ML estimates for possibly hypothetical materials (not first-principles results)

We ran ML-r2SCAN with HSE06 band edges on the Alᵢ defect in Zn₂AlSbN₄ (I4̄) (remark: further charges may be stable) and found that its ε(0/+1) − Ev is 2.39 eV.

When the Fe_Sn defect in strontium tin oxide (I4/mcm) is calculated with ML-DD-RSH-CAM (remark: further charges may be stable), the ε(0/+1) − Ev is 1.31 eV.

When the Hᵢ defect in Cu₃NbTe₄ (copper niobium telluride) (P4̄3m) is calculated with ML-r2SCAN+rVV10 with HSE06 band edges (remark: further charges may be stable), the ε(0/+1) − Ev is 0.56 eV.

When the Zr_La defect in BaLa₂O₄ (barium lanthanum oxide) (Fd3̄m) is calculated with ML-DFT-HSE06 (remark: further charges may be stable), the ε(0/+1) − Ev is 4.70 eV.

When the Cl_O defect in SrCa(CO₃)₂ (Pmc2₁) is calculated with ML-r2SCAN with HSE06 band edges (remark: further charges may be stable), the ε(0/+1) − Ev is 3.67 eV.

When Co on Mg's site in Ba3MgNb2O9 (P-3m1) is calculated with ML-r2SCAN with HSE06 band edges (remark: further charges may be stable), the ε(0/+1) − Ev is 1.83 eV.

When Mn on Zn's site in ZnO (P63mc) is calculated with ML-DFT-HSE06 (remark: further charges may be stable), the ε(0/+1) − Ev is 0.94 eV.

We ran ML-DD-RSH-CAM on the Br_Se defect in molybdenum sulfoselenide (P6₃mc) (remark: further charges may be stable) and found that its ε(0/+1) − Ev is 0.96 eV.